compound	symmetry	theory	remark	result
Re (0001)/Li₂CO₃ (001) (zabuyelite type) stack	-	ML-r2SCAN+rVV10	this method failed a lab check	work of separation 0.46 J/m²
YIr₄Sb₂	No. 140	ML-r²SCAN	-	bulk modulus 181 GPa